Estimated by a model fitted to DFT

compound; system; theory; pairing energy for Lu(Hf)′ + P(O)••••• -> (Lu(Hf)–P(O))•••• (positive means attraction) [eV]
ferroelectric orthorhombic HfO2; lutetium–phosphorus complex (Lu(Hf)–P(O)); ML-DFT-HSE06; 1.17